Neural-network predictions for materials that may not exist (not calculations):

When the (100) surface of K3MgSbTe4S (P1) is calculated with ML-r2SCAN+rVV10, the valence band maximum below the vacuum level is 5.11 eV.
We ran ML-r2SCAN+U+rVV10 on the (110) surface of FeTiSbO6 (P42nm) and found that its valence band maximum below the vacuum level is 7.68 eV.
We ran ML-r2SCAN+rVV10 on the (110) surface of NaBr·2H2O (P21/c) and found that its valence band maximum below the vacuum level is 6.64 eV.
When the (107) surface of Cs2MgCl4 (I4/mmm) is calculated with ML-r2SCAN, the valence band maximum below the vacuum level is 6.62 eV.
When GeAs2Te4(0001) surface (R-3m, no. 166) is calculated with ML-r2SCAN+rVV10, the valence band maximum below the vacuum level is 4.85 eV.
We ran ML-r2SCAN+rVV10 on Li2TeCl6(10-2) surface (P2_1/c, no. 14) and found that its valence band maximum below the vacuum level is 7.29 eV.
We ran ML-r2SCAN on Sc2YN3(103) surface (Immm, no. 71) and found that its valence band maximum below the vacuum level is 3.43 eV.
We ran ML-r2SCAN+U on NiGeO3(001) surface (Pmma, no. 51) and found that its valence band maximum below the vacuum level is 7.12 eV.
When MgAs7(100) surface (P2_13, no. 198) is calculated with ML-r2SCAN+rVV10, the valence band maximum below the vacuum level is 4.95 eV.
When Cu3(PO4)2(0001) surface (R3, no. 146) is calculated with ML-r2SCAN, the valence band maximum below the vacuum level is 6.62 eV.
When Zn3Al2SeS5(22-43) surface (R3, no. 146) is calculated with ML-r2SCAN+rVV10, the valence band maximum below the vacuum level is 6.32 eV.
We ran ML-r2SCAN+U+rVV10 on the (001) surface of CoH2Br2 (C2/m) and found that its valence band maximum below the vacuum level is 6.63 eV.
When ordered Mg0.25Zn0.75S(01-1) surface (P1, no. 1) is calculated with ML-r2SCAN, the valence band maximum below the vacuum level is 6.47 eV.
We ran ML-r2SCAN on Cu3Fe2O6(001) surface (I4/mmm, no. 139) and found that its valence band maximum below the vacuum level is 5.47 eV.
We ran ML-r2SCAN on Rb3HfF7(130) surface (Cm, no. 8) and found that its valence band maximum below the vacuum level is 6.90 eV.
We ran ML-r2SCAN+U on Cu3V2O8(001) surface (P-1, no. 2) and found that its valence band maximum below the vacuum level is 7.24 eV.